Estimates for ideal, clean interfaces

According to surrogate r2SCAN+rVV10, a cubic FeCo(110)/wurtz-stannite Cu2HgSiS4(010) junction (remark: this method failed a lab check: work of separation) has an interfacial work of separation of 2 J/m².

According to surrogate r2SCAN+rVV10, an orthorhombic Pd7Se4(010)/hexagonal Ti2AlC(0001) junction has an interfacial work of separation of 4.2 J/m².